Rough figures, taken from calculations and perturbed at random

bixbyite Y2O3, hafnium substituting for yttrium paired with silicon substituting for yttrium / approximate HSE06 / trap depth E_c − E_t (-/2-) 0.42 eV
Si2N2O (space group Cmc21), P on Si's site next to P on Si's site / approximate HSE06 / trap depth E_c − E_t (2+/0) 3.5 eV